# ML estimates for known or invented materials

Task: estimate the ML-HSE result for Ba8Ca5Bi6O26 [No. 1].
Answer: estimated band gap Eg 1.40 eV

Q: What does ML-HSE give for Fe11Sb4O21 [P21/m]?
A: The estimated band gap Eg is 1.45 eV.

Task: estimate the ML-HSE result for SrAl2Br8 [No. 13].
Answer: estimated band gap Eg 5.46 eV

Q: What does ML-evGW0 give for Ba3Sr2Sn4O13 [No. 123]?
A: The estimated band gap Eg is 3.61 eV.

Q: What does ML-HSE give for In2SiSe [No. 115]?
A: The estimated band gap Eg is 0.72 eV.

Task: estimate the ML-HSE result for Ti2O3F2 [No. 15].
Answer: estimated band gap Eg 4.12 eV

Task: estimate the ML-HSE result for TlTc(SO4)2 [R-3].
Answer: estimated band gap Eg 2.31 eV

Q: What does ML-HSE give for Ba6As2I3Cl [No. 12]?
A: The estimated band gap Eg is 0.00 eV.

Task: estimate the ML-HSE result for C12Cl9CoO4 [No. 15].
Answer: estimated band gap Eg 3.53 eV

Q: What does ML-HSE give for NaLa3CdO6 [No. 167]?
A: The estimated band gap Eg is 4.59 eV.

Task: estimate the ML-HSE result for Sr16TeSe12S3 [No. 4].
Answer: estimated band gap Eg 3.04 eV

Q: What does ML-HSE give for MnVCl4 [Imma]?
A: The estimated band gap Eg is 3.95 eV.

Q: What does ML-HSE give for NaNdTmFeO6 [No. 4] (remark: 4f levels left out)?
A: The estimated band gap Eg is 2.50 eV.

Task: estimate the ML-HSE result for Li16CrGa8B7O32 [No. 5].
Answer: estimated band gap Eg 5.14 eV

Task: estimate the ML-HSE result for Ag3MnO3 [No. 136].
Answer: estimated band gap Eg 1.64 eV

Task: estimate the ML-HSE result for NaInAs4 [F222].
Answer: estimated band gap Eg 1.26 eV

Q: What does ML-HSE give for Rb2CuF5 [No. 123]?
A: The estimated band gap Eg is 3.41 eV.

Task: estimate the ML-HSE result for Ru2BeGe [No. 225].
Answer: estimated band gap Eg 0.00 eV

Task: estimate the ML-HSE result for Nd7Se3S3Cl9 [No. 2] (remark: 4f levels left out).
Answer: estimated band gap Eg 3.14 eV

Q: What does ML-HSE give for SnAu6Ge2 [No. 15]?
A: The estimated band gap Eg is 0.00 eV.

Q: What does ML-GW (G₀W₀@r2SCAN) give for K4TaSbAs2O12 [P212121]?
A: The estimated band gap Eg is 5.99 eV.

Task: estimate the ML-HSE result for K5AuSb2 [No. 166].
Answer: estimated band gap Eg 1.52 eV

Q: What does ML-HSE give for Mg3Sn3O6Pa2 [R-3m]?
A: The estimated band gap Eg is 0.00 eV.

Task: estimate the ML-HSE result for CdInTe3Rh2Se [No. 43].
Answer: estimated band gap Eg 0.00 eV